Surrogate-model predictions

Pm-3m NbIr3(110) on Fm-3m Pt(110)
functional: estimated r2SCAN+rVV10
ideal work of separation (W_sep): 6.7 J m-2

monoclinic Ta₆S(101̄) on a rhombohedral B₆P(101̄1) substrate
functional: estimated r2SCAN+rVV10
remark: this method failed a lab check: work of separation
ideal work of separation (W_sep): 4.1 J m-2

hexagonal VP(101̄0) on a tetragonal CaHCl(001) substrate
functional: estimated r2SCAN+rVV10
remark: this method failed a lab check: work of separation
ideal work of separation (W_sep): 0.2 J m-2

R-3m RbNdO2(0001) on P21/c ZrO2(110)
functional: estimated r2SCAN+rVV10
ideal work of separation (W_sep): 0.4 J m-2